Machine-learning estimates, not calculations

| Formula | Case | Method | Binding energy (positive if they attract) (O_As(+1) + Co_i(+1) → O_As–Co_i(+2)) [eV] |
|---|---|---|---|
| ZB gallium(III) arsenide | (O$_\text{As}$–Co$_\text{i}$) defect complex | estimated DFT-HSE06 | -0.11 |